Machine-learning estimates, not calculations

formula; method; remark; work of separation per unit area [J m-2]
P4/mmm PdHg(101) on P63/mmc Re(0001); ML-predicted r2SCAN+rVV10; -; 3.2
SrSn(001) (Cmcm)/LiPd(10-11) (P-6m2) interface; ML-predicted r2SCAN+rVV10; -; 1.7
P21/c SrBiO3(10-1) on I-42d AgInSe2(110); ML-predicted r2SCAN+rVV10; -; 1
I4/mcm Pt3Ge(101) on P3121 GeO2(10-10); ML-predicted r2SCAN+rVV10; this method failed a lab check: work of separation; 2.3
SmRh(110) (Pm-3m)/aluminum phosphate (10-10) (P3121) interface; ML-predicted r2SCAN+rVV10; this method failed a lab check: work of separation; 1.7
lanthanum(100) (Fm-3m)/neodymium diselenide (100) (P21/c) interface; ML-predicted r2SCAN+rVV10; this method failed a lab check: work of separation; 1.8
Pnma Pt2Ge3(100) on P42/nmc HfO2(001); ML-predicted r2SCAN+rVV10; this method failed a lab check: work of separation; 0.9
Ti2InN(0001) (P63/mmc)/Hf5Si3(10-11) (P63/mcm) interface; ML-predicted r2SCAN+rVV10; -; 3.8
P-6m2 LiPd(10-10) on R-3m KErS2(0001); ML-predicted r2SCAN+rVV10; this method failed a lab check: work of separation; 0.4
P63/mmc MnSb(10-10) on P63/mmc NbSe2(0001); ML-predicted r2SCAN+rVV10; -; 0.6
PrHg(110) (Pm-3m)/copper gallium diselenide (110) (I-42d) interface; ML-predicted r2SCAN+rVV10; this method failed a lab check: work of separation; 1.7
Fm-3m Rh(110) on P-6m2 NbN(10-12); ML-predicted r2SCAN+rVV10; -; 5.2